Predictions of a model fitted to DFT for materials that may not exist:

When tetragonal HfZrBiMo4N (space group P4mm) is calculated with ML-r2SCAN, the D_calc is 10.6 g/cc.
We ran ML-r²SCAN+rVV10 on triclinic RuAs16Si16Ca47 (space group P1) and found that its D_calc is 2.93 g/cc.
When tetragonal Cd8In (space group I4/mmm) is calculated with ML-r2SCAN, the D_calc is 8.22 g/cc.
We ran ML-r2SCAN on tetragonal Rb2KLi2H7 (space group I4/mmm) and found that its D_calc is 2.02 g/cc.
We ran ML-B3LYP on triclinic Lu16Bi16O47Se (space group P1) and found that its D_calc is 9.4 g/cc.
When rhombohedral Mg2Ir3Sn2 (space group R-3m) is calculated with ML-r2SCAN, the D_calc is 11.5 g/cc.
When trigonal ordered LiCd0.5Mg0.5P (space group P3m1) is calculated with ML-SCAN, the D_calc is 3.29 g/cc.
When monoclinic RhPd3Ru2 (space group C2/m) is calculated with ML-r2SCAN, the D_calc is 12.2 g/cc.